A fitted model's guesses (not first-principles results)

ML-r2SCAN run on SrCaZrTiO6 [Fm-3m] finished: hole mass = 1.86 m_e
ML-r2SCAN+rVV10 with HSE06 band edges run on P-43m Cu3TaSe4(110) on Pnma BaCu2S2(100) finished: valence offset (film less substrate) = -0.51 eV